Pnma Co2Si(001) on Fm-3m MnS(100) / ML-r2SCAN+rVV10 with HSE06 band edges (remark: this method failed a lab check) / electron barrier: 1.55 eV
tetragonal gold(I) iodide (001) contacted by orthorhombic copper monotelluride (001) / ML-r2SCAN+rVV10 with HSE06 band edges (remark: this method failed a lab check) / electron barrier: 1.65 eV